Machine-learning estimates, not calculations

V(110) on MgF2(101) (rutile structure)
functional: ML-estimated r²SCAN+rVV10
remark: this method failed a lab check: a work of adhesion's change between two substrates
work of separation: 0.9 J/m²

Ni (001) on top of InTaO$_4$ (010) (wolframite type)
functional: ML-estimated r²SCAN+rVV10
remark: this method failed a lab check: a work of adhesion's change between two substrates
work of separation: 1.9 J/m²

F-43m AlSb (110)/F-43m InAs (110)
functional: ML-estimated r²SCAN+rVV10
work of separation: 1.5 J/m²

I41/a BaWO4(001) on I-42m Cu2WS4(001)
functional: ML-estimated r²SCAN+rVV10
work of separation: 0.4 J/m²

P-3m1 SrMg2N2(0001) on P-3m1 Nd2O2S(0001)
functional: ML-estimated r²SCAN+rVV10
work of separation: 0.8 J/m²

Fm-3m La (100)/P6/mmm ScB$_2$ (10-11)
functional: ML-estimated r²SCAN+rVV10
work of separation: 2.4 J/m²

Fm-3m TaC (100)/Fm-3m Ba$_2$MgWO$_6$ (110)
functional: ML-estimated r²SCAN+rVV10
remark: this method failed a lab check: work of separation
work of separation: 1 J/m²

I4/mmm TiAl$_3$ (112)/P2$_1$2$_1$2 Pd$_7$Se$_4$ (100)
functional: ML-estimated r²SCAN+rVV10
work of separation: 3.1 J/m²

Pa-3 PdAs$_2$ (111)/P6$_3$/mcm Y$_5$Si$_3$ (0001)
functional: ML-estimated r²SCAN+rVV10
work of separation: 3.4 J/m²

C2/c NdNbO4(010) on Cmcm InPO4(011)
functional: ML-estimated r²SCAN+rVV10
work of separation: 1.2 J/m²

Cmcm VB (010)/Fm-3m CoSi$_2$ (110)
functional: ML-estimated r²SCAN+rVV10
work of separation: 4.6 J/m²

Pnma BeAl2O4(010) on Fm-3m NaI(100)
functional: ML-estimated r²SCAN+rVV10
work of separation: 0.7 J/m²

Fddd TiGe2(111) on Pnnm NiSb2(010)
functional: ML-estimated r²SCAN+rVV10
work of separation: 1.5 J/m²

R-3m RbNdS2(10-14) on Pnma Nd2S3(101)
functional: ML-estimated r²SCAN+rVV10
work of separation: 0.8 J/m²

R-3c LaAlO$_3$ (01-12)/Cmcm InPO$_4$ (011)
functional: ML-estimated r²SCAN+rVV10
work of separation: 1.7 J/m²

P2$_1$2$_1$2 Pd$_7$Se$_4$ (010)/Fm-3m Ir$_2$P (111)
functional: ML-estimated r²SCAN+rVV10
work of separation: 2.7 J/m²

I4/mcm Ta2Si(101) on Cc Cu2SiS3(010)
functional: ML-estimated r²SCAN+rVV10
remark: this method failed a lab check: work of separation
work of separation: 2.2 J/m²

Pm-3m YAg (110)/P2/c Lu$_2$WO$_6$ (100)
functional: ML-estimated r²SCAN+rVV10
remark: this method failed a lab check: work of separation
work of separation: 1.8 J/m²

CuZn (110) on top of B$_2$O$_3$ (01−11) (trigonal boria type)
functional: ML-estimated r²SCAN+rVV10
remark: this method failed a lab check: a work of adhesion's change between two substrates
work of separation: 0.3 J/m²

P-6m2 GaSe (0001)/Fm-3m Mg$_2$Si (111)
functional: ML-estimated r²SCAN+rVV10
work of separation: 0.4 J/m²

I-42d AgInSe$_2$ (110)/Fm-3m BaS (100)
functional: ML-estimated r²SCAN+rVV10
work of separation: 0.6 J/m²

Fd-3m Bi$_2$Ru$_2$O$_7$ (110)/Fm-3m RbI (110)
functional: ML-estimated r²SCAN+rVV10
remark: this method failed a lab check: work of separation
work of separation: 0.6 J/m²

P-3m1 Ag$_2$F (01-11)/P2$_1$/m Ir$_4$Si$_5$ (001)
functional: ML-estimated r²SCAN+rVV10
work of separation: 2.5 J/m²

Sr (111) on top of HfSi$_2$ (111) (C49 type)
functional: ML-estimated r²SCAN+rVV10
remark: this method has passed no lab check, and failed one on pairs that react
work of separation: 1.9 J/m²